At the ML-DFT-r2SCAN level, Ba2Sc2Zn3Si2Sn3 (space group Immm) shows a shear modulus of 35.6 GPa. According to ML-DFT-r2SCAN, orthorhombic CdK2O2 (space group Pbcn) has a shear modulus of 17.2 GPa. At the ML-DFT-r2SCAN level, monoclinic ordered Y2GeSe0.5S0.5 (space group P2/m) shows a shear modulus of 50 GPa. According to ML-DFT-r2SCAN, orthorhombic MgKI3 (space group Cmcm) has a shear modulus of 8.5 GPa.